Machine-learning estimates, not calculations

Calculations on P4mm PbTiO3(100) on Cmc21 Sr2Nb2O7(010) with estimated r2SCAN+rVV10 yield a work of separation of 1.31 J/m².

Calculations on Fm-3m TiC(100) on Fd-3m HfMo2(100) with estimated r2SCAN+rVV10 yield a work of separation of 3.31 J/m².

With estimated r2SCAN+rVV10, we obtain for the rock-salt InTe (111)/monoclinic Gd3BiO3 (001) interface (remark: this method failed a lab check: work of separation) a work of separation of 0.73 J/m².

With estimated r2SCAN+rVV10, we obtain for the hexagonal ZnO (11-20)/tetragonal XeF2 (101) interface a work of separation of 0.53 J/m².